Ce4Cu6MnS10 (space group P2, no. 3), (011) surface plane, from the bulk band edges
functional: ML-HSE06
VBM depth below vacuum: 5.64 eV

Ge3N4 (space group P63/m), Sb on Ge's site
functional: ML-r2SCAN with HSE06 band edges
remark: further charges may be stable
donor level (+1/0) above E_v: 3.01 eV

Zn3SnSb3 (space group R-3, no. 148)
functional: ML-r2SCAN
rigidity modulus: 20.6 GPa

C2H6RbF2Ga (space group P21/m, no. 11)
functional: ML-r2SCAN+rVV10
m_e*: 0.66 m_e

CsLi2As3O6 (space group Pnma)
functional: ML-r2SCAN
low-frequency dielectric constant: 7.1

Sr3Ga3SbSi2O14 (space group P321), interstitial N
functional: an ML model of the study of a defect (r2SCAN, against HSE06's band edges)
remark: further charges may be stable
ΔH_f of the defect at E_F = E_VBM + E_g/2 in its most favorable growth limit: 4.92 eV

Mn6Cd3As4Te12 (space group R3, no. 146)
functional: ML-r2SCAN
rigidity modulus: 18.0 GPa

YV6Ge6 (space group P6/mmm, no. 191), (11-22) surface plane
functional: ML-r2SCAN
electron work function: 4.12 eV

Sr11In3Ag4 (space group Fm-3m, no. 225), Ag–In antisite pair, charge: 0
functional: ML-r2SCAN
defect formation energy E_form of a closely spaced antisite pair: 0.34 eV

Rb3Ba4HfAs3S24 (space group P-1, no. 2)
functional: ML-r2SCAN+rVV10
m_e*: 3.7 m_e

La2PdO2 (space group F-43m, no. 216)
functional: ML-r2SCAN, with HSE06's ε∞
low-frequency dielectric constant: 27.1

rutile-type MgF2 (101) covered by Cd (0001)
functional: ML-r2SCAN+rVV10
remark: this method failed a lab check
work of separation W_sep: 0.35 J/m^2

Sr4Zn3Ge (space group C2/m), (001) surface
functional: ML-r2SCAN
specific surface energy: 0.46 J/m^2

crystalline Zr3AlC4 electrode on amorphous HfO2, interfacial oxygen 2 nm⁻²
functional: ML-r2SCAN
remark: a learned potential made the glass
unrelaxed W_ad: 3.58 J/m^2

non-crystalline scandium hafnium germanium silicon oxide (Sc0.33Hf0.32Ge0.23Si0.12O1.835)
functional: ML-r2SCAN+rVV10
remark: a learned potential made the glass
material density: 5.64 g/cm³

NaBiTeSe (space group R-3m, no. 166)
functional: ML-r2SCAN+rVV10
hole mass: 1.31 m_e